# Predictions of a model fitted to DFT for possibly hypothetical materials

[ML-r2SCAN and r2SCAN+rVV10] tetragonal CdAl3Sb5 (I41/a): ε_s = 15.8
[ML-r2SCAN and HSE06] HgRuF6 (R-3): ε_s = 6.8
[ML-r2SCAN] K2PdP2 (Cmcm): ε_s = 11.1
[ML-r2SCAN] orthorhombic BaRa2S2O9 (Pca21): ε_s = 9.9
[ML-r2SCAN+U and HSE06] monoclinic ZnFeGe2O6 (P21/c): ε_s = 9.8
[ML-r2SCAN and HSE06] monoclinic EuAl3(LaO3)4 (C2): ε_s = 30.5
[ML-r2SCAN+U and HSE06] orthorhombic Ag2MnAlF7 (Imm2): ε_s = 10.3
[ML-r2SCAN] triclinic Cs2MnMo4O14·2H2O (P-1): ε_s = 7.0
[ML-HSE06] Hf8Mg7ZnP2N14 (P21): ε_s = 26.2
[ML-r2SCAN] BaBe3Sc2Ta2O12 (Pn-3): ε_s = 24.8
[ML-B3LYP] Zr2SnO6 (P-31m): ε_s = 24.9
[ML-r2SCAN] tetragonal Ag2MgTiS4 (I-4): ε_s = 9.6